ML-r²SCAN with hybrid band edges predicts that amorphous Sc0.7Ga0.3O1.5 on Si (remark: a learned potential made the glass; this method failed a lab check) has an electron barrier of 1.21 eV.

ML-r²SCAN with hybrid band edges gives the Ta₀.₇Sc₀.₃O₂.₂–GaN interface (remark: a learned potential made the glass; this method failed a lab check) an electron barrier of 1.51 eV.

ML-r²SCAN with hybrid band edges gives amorphous Ti0.6Ca0.4O1.6 on GaN (remark: a learned potential made the glass; this method failed a lab check) an electron barrier of 1.20 eV.

ML-r²SCAN with hybrid band edges predicts that the TmNbTe₄–Si interface (remark: a learned potential made the glass; this method failed a lab check; 4f levels left out) has an electron barrier of 1.01 eV.

ML-r²SCAN with hybrid band edges predicts that amorphous Sr0.8In0.2O1.1 on Ge (remark: a learned potential made the glass; this method failed a lab check) has an electron barrier of 1.27 eV.

ML-r²SCAN with hybrid band edges gives the Hf₀.₈Pr₀.₂O₁.₉–Si interface (remark: a learned potential made the glass; this method failed a lab check; 4f levels left out) an electron barrier of 1.62 eV.

ML-r²SCAN with hybrid band edges gives the Si₀.₈Sc₀.₂O₁.₉–GaN interface (remark: a learned potential made the glass; this method failed a lab check) an electron barrier of 3.78 eV.

ML-r²SCAN with hybrid band edges predicts that the Ti₀.₆Lu₀.₄O₁.₈–4H-SiC interface (remark: a learned potential made the glass; this method failed a lab check) has an electron barrier of -0.26 eV.

ML-r²SCAN with hybrid band edges gives the La₀.₈Hf₀.₂O₀.₉₇N₀.₄₂–GaN interface (remark: a learned potential made the glass; this method failed a lab check) an electron barrier of 0.93 eV.

ML-r²SCAN with hybrid band edges gives the Tm₀.₉Y₀.₁O₁.₅–Ga₂AsSb interface (remark: a learned potential made the glass; this method failed a lab check; 4f levels left out) an electron barrier of 2.32 eV.

ML-r²SCAN with hybrid band edges predicts that the Al₀.₈Zn₀.₂O₁.₄–InGaAs₂ interface (remark: a learned potential made the glass; this method failed a lab check) has an electron barrier of 2.43 eV.

ML-r²SCAN with hybrid band edges gives the La₀.₈Sc₀.₂O₁.₅–4H-SiC interface (remark: a learned potential made the glass; this method failed a lab check) an electron barrier of 0.21 eV.